Within ML-HSE06 with spin-orbit coupling where it matters, over all directions, Ag2PbSiS4 (space group Pc) is found to have a mean electron mass of 0.61 electron masses. monoclinic bismuth oxychloride (BiOCl) (space group C2/m, #12) was studied in ML-r2SCAN+rVV10, where its mean electron mass equals 0.44 electron masses. K2NaCrAg3Br8 (space group C2/m) was studied in ML-r2SCAN+U+rVV10, where its mean electron mass equals 1.99 electron masses. hexagonal thallium(I) sulfide (Tl₂S) (space group P6₃/mmc, #194) was studied in ML-r2SCAN+rVV10, where its mean electron mass equals 0.267 electron masses. VGe2O6 (space group I-42m) was studied in ML-r2SCAN+U, where its mean electron mass equals 6.8 electron masses. rhombohedral Cs₄CdP₂ (space group R-3m, #166) was studied in ML-r2SCAN+rVV10, where its mean electron mass equals 0.34 electron masses. rhombohedral Li₄LaCe₃S₈ (space group R-3m, #166) was studied in ML-r²SCAN, where its mean electron mass equals 1.12 electron masses. Within ML-r2SCAN+rVV10, rhombohedral NiPtS₂Br₂ (space group R-3m, #166) is found to have a mean electron mass of 0.81 electron masses. Within ML-HSE06 with spin-orbit coupling where it matters, over all directions, monoclinic BeAl₂GeN₄ (space group Pc, #7) is found to have a mean electron mass of 0.36 electron masses. monoclinic Ge₃SSe₂ (space group P2₁/m, #11) was studied in ML-r2SCAN+rVV10, where its mean electron mass equals 0.28 electron masses. monoclinic BaLaZrN₃ (space group P2₁/m, #11) was studied in ML-HSE06 with spin-orbit coupling where it matters, over all directions, where its mean electron mass equals 0.45 electron masses. rhombohedral TaRhF₆ (space group R-3, #148) was studied in ML-r²SCAN, where its mean electron mass equals 4.2 electron masses. Within ML-HSE06 with spin-orbit coupling where it matters, over all directions, CaGeS3 (space group P21/c) is found to have a mean electron mass of 1.03 electron masses. trigonal TlYGeCl₆ (space group P312, #149) was studied in ML-r2SCAN+rVV10, where its mean electron mass equals 1.75 electron masses. α-uranyl hydroxide was studied in ML-r2SCAN+rVV10, where its mean electron mass equals 7.5 electron masses. Within ML-r²SCAN, monoclinic MgMn₂(P₂S₆)₂ (space group C2, #5) is found to have a mean electron mass of 3.9 electron masses. trigonal LaTiTaO₆ (space group P312, #149) was studied in ML-r²SCAN, where its mean electron mass equals 4.9 electron masses. orthorhombic silver(III) oxide (Ag₂O₃) (space group Fdd2, #43) was studied in ML-r²SCAN, where its mean electron mass equals 1.14 electron masses. LiWO3 (space group P-3) was studied in ML-r2SCAN+U, where its mean electron mass equals 3.6 electron masses. Within ML-r²SCAN, orthorhombic calcium titanate (CaTiO₃) (space group Imma, #74) is found to have a mean electron mass of 0.82 electron masses. tetragonal Ba₄BiTe₂Br (space group I4/mmm, #139) was studied in ML-r2SCAN+rVV10, where its mean electron mass equals 0.35 electron masses. Within ML-r²SCAN, monoclinic Li₅Ca₂Al(AsO₄)₄ (space group Cc, #9) is found to have a mean electron mass of 0.56 electron masses. Within ML-r2SCAN+rVV10, hexagonal calcium zinc oxysulfide (CaZnOS) (space group P6₃mc, #186) is found to have a mean electron mass of 0.30 electron masses. Within ML-r2SCAN+rVV10, Sr9Eu3Si3GeO4 (space group Pnma) is found to have a mean electron mass of 0.45 electron masses. Within ML-r2SCAN+rVV10, rhombohedral GaSb₃O₆(PO₄)₂ (space group R-3m, #166) is found to have a mean electron mass of 0.44 electron masses. rhombohedral Ni₂HfSnO₆ (space group R3, #146) was studied in ML-r2SCAN+U, where its mean electron mass equals 0.42 electron masses. orthorhombic NaSr₄SiS₄ (space group Pban, #50) was studied in ML-r²SCAN, where its mean electron mass equals 0.62 electron masses. Within ML-r2SCAN+rVV10, monoclinic Sr₅Cu₁₂ZrSi₆Se₂₄ (space group C2, #5) is found to have a mean electron mass of 1.29 electron masses. rhombohedral NaTbSe₂ (space group R-3m, #166) was studied in ML-r²SCAN, where its mean electron mass equals 0.49 electron masses. Within ML-HSE06 with spin-orbit coupling where it matters, over all directions, rhombohedral MgAs₂Br₂ (space group R-3m, #166) is found to have a mean electron mass of 0.38 electron masses. Within ML-r²SCAN, monoclinic Zn₃Si₄Ge₂Pb₃S₂₁ (space group C2/c, #15) is found to have a mean electron mass of 1.28 electron masses. Within ML-r2SCAN+rVV10, C12H13N5O2S (space group P-1) is found to have a mean electron mass of 6.9 electron masses.